{"compound": "tetragonal Ti5Sc4Ir4", "space_group": "I4/m", "method": "ML-r2SCAN", "volume-specific absorption cross-section σ_abs/V of a small sphere in H₂O (400–700 nm) [μm²/μm³]": 13}
{"compound": "orthorhombic Mg2Ag8Al", "space_group": "Immm", "method": "ML-r2SCAN", "volume-specific absorption cross-section σ_abs/V of a small sphere in H₂O (400–700 nm) [μm²/μm³]": 24}
{"compound": "Ra2CuH6", "space_group": "I4/mmm", "method": "ML-r2SCAN", "volume-specific absorption cross-section σ_abs/V of a small sphere in H₂O (400–700 nm) [μm²/μm³]": 8.5}
{"compound": "rhombohedral Hf2Sc12GaSn9", "space_group": "R-3m", "method": "ML-r2SCAN", "volume-specific absorption cross-section σ_abs/V of a small sphere in H₂O (400–700 nm) [μm²/μm³]": 15}